Machine-learning estimates, not calculations

Compound, Method, Remark, Result
hexagonal Ru7B3 (0001) covered by tetragonal NbIr (101), ML-r2SCAN+rVV10, -, interface separation energy 5.13 J m⁻²
I4/mmm Hf3Te2(001) on I4/mcm Hf2Si(101), ML-r2SCAN+rVV10, -, interface separation energy 1.17 J m⁻²
Co (0001) bonded to MoSi2 (110), ML-r2SCAN+rVV10, "this method has passed no lab check, and failed one on pairs that react", work of interfacial separation per unit area 4.08 J m⁻²
Cmc21 WP2(111) on Fm-3m MgSe(100), ML-r2SCAN+rVV10, this method failed a lab check: work of separation, interface separation energy 0.63 J m⁻²